This document contains no calculations or measurements, only machine-learned estimates of what each named method would give. Some random noise has been added.

Density functional theory with ML-r2SCAN+rVV10 puts the relaxed film-substrate work of separation for Cu(001)/Al-ended V2AlC(0001) (211 MAX structure) with 7.0e14 Cr atoms per square centimetre between film and substrate (remark: this method has passed no lab check, and failed one on pairs that react) at 3.10 J/m2.
Evaluating the interfacial work of separation (both surfaces relaxed, impurity retained by the one that binds it more strongly) for the Mo(110)/tetragonal zirconia-type HfO2(101) interface after the addition of Ti impurities at 1.2e15 cm⁻² (remark: this method failed a lab check: a work of adhesion's change between two substrates) with ML-r2SCAN+rVV10 gives 2.7 J/m².
If ML-r2SCAN+rVV10 is used for TiB(210) (FeB structure) coated with TiN(001), with 2.6 atoms of Cl per square nanometre at the boundary (remark: this method has passed no lab check, and failed one on pairs that react), the resulting relaxed work of adhesion is about 0.4 J/m².
Our ML-r2SCAN estimate of the relaxed work of separation (impurity left on the energetically preferred surface) for Ni2B(112) (CuAl2 structure) coated with Au(001), with 4.7 atoms of C per square nanometre at the boundary (remark: not checked against measurements) is 1.7 J/m².
For an interface holding a sheet density of 4.0e14 F atoms per cm² between Au(111) and rock salt-type NbC(110) (remark: this method has passed no lab check, and failed one on pairs that react), the separation energy per unit area (after relaxation, impurity kept on the side that minimizes the energy) at the ML-r2SCAN+rVV10 level of theory is 1.7 J/m².
Our ML-r2SCAN+rVV10 estimate of the relaxed separation energy per unit area for the La(111)/TaB(111) (CrB structure) boundary decorated with an amount of Cl equivalent to 1.29 ML (remark: this method has passed no lab check, and failed one on pairs that react) is about 1.2 J/m².
In this work, the interfacial work of separation (both surfaces relaxed, impurity retained by the one that binds it more strongly) for CuPd(110) on tugarinovite-type WO2(100) with 1.2e15 B atoms per square centimetre trapped beneath the film (remark: this method has passed no lab check, and failed one on pairs that react) at the ML-r2SCAN+rVV10 level is 2.01 J/m2.
For the relaxed separation work for the Co(0001)/AlN(10-10) (wurtzite structure) junction incorporating S at 4.9 atoms per nm² (remark: not checked against measurements), the ML-r2SCAN value is 0.63 J/m2.
Next is Mo(110) in contact with rock salt-type ZrC(110) across an interface containing 1.1e15 atoms/cm² of P (remark: this method has passed no lab check, and failed one on pairs that react), where ML-r2SCAN+rVV10 puts the relaxed separation work (lower of the values for leaving the impurity on the film or on the substrate) at 3.4 J/m2.
The ML-r2SCAN data give the work of adhesion (energy per area to part the interface into relaxed surfaces, leaving the impurity where the energy is lower) for Os(0001)/β-gallia-type Ga2O3(100) with N at 0.62 monolayer coverage between film and substrate (remark: not checked against measurements) as about 0.0 J/m2.
Result for the Ba(110)-on-B-ended aluminium diboride-type VB2(0001) interface carrying 13.0 H atoms per square nanometre (remark: this method has passed no lab check, and failed one on pairs that react), ML-r2SCAN+rVV10 level, relaxed interfacial work of separation: 1.4 J/m².
Turning to a layer of Cd(0001) on a substrate of polar orthorhombic hafnia-type HfO2(110) with 0.25 ML of Mn sandwiched between them (remark: this method failed a lab check: a work of adhesion's change between two substrates), the ML-r2SCAN+rVV10 relaxed separation energy per unit area amounts to 1.36 J/m2.
Evaluating the work of separation (relaxed separated slabs minus the joined interface, per unit area, with the impurity on its preferred side) for B-ended HfB2(0001) (aluminium diboride structure) coated with Sb(0001), with 2.9e14 F atoms per square centimetre at the boundary (remark: not checked against measurements) with ML-r2SCAN gives 0.3 J/m².
As for the Au(111)/C49-type TiSi2(001) interface with Ti at 5.1 atoms per nm² (remark: this method has passed no lab check, and failed one on pairs that react), the relaxed separation energy per unit area with ML-r2SCAN+rVV10 comes out at about 2.93 J/m².
Turning to RuAl(110) on orthorhombic perovskite-type SrHfO3(001) with N at 9.6 atoms per nm² trapped beneath the film (remark: not checked against measurements), the ML-r2SCAN relaxed work of separation amounts to 1.0 J/m2.
